Estimates for ideal, clean interfaces

We ran ML-estimated r2SCAN+rVV10 on orthorhombic Cu2SnTe3(010)/rhombohedral LaAlO3(11-20) (remark: this method failed a lab check: work of separation) and found that its separation work is 0.6 J/m².
We ran ML-estimated r2SCAN+rVV10 on tetragonal Co2B(101)/hexagonal Zr5Ge3(0001) and found that its separation work is 3.7 J/m².
When trigonal Tm2O2S(0001)/palmierite-type Ba3P2O8(0001) is calculated with ML-estimated r2SCAN+rVV10, the separation work is 0.5 J/m².
We ran ML-estimated r2SCAN+rVV10 on cubic TaN(100)/orthorhombic RuGa2(111) (remark: this method failed a lab check: work of separation) and found that its separation work is 1.8 J/m².
When cubic TaC(100)/orthorhombic MoP2(021) is calculated with ML-estimated r2SCAN+rVV10, the separation work is 1.4 J/m².
We ran ML-estimated r2SCAN+rVV10 on Pnma NiSi(001) on Fm-3m MgS(100) (remark: this method failed a lab check: work of separation) and found that its separation work is 0.7 J/m².
We ran ML-estimated r2SCAN+rVV10 on tetragonal CuInS2(110)/cubic ErAuSn(110) and found that its separation work is 1.5 J/m².
When orthorhombic V2C(010)/rhombohedral RbPrSe2(0001) is calculated with ML-estimated r2SCAN+rVV10 (remark: this method failed a lab check: work of separation), the separation work is 0.5 J/m².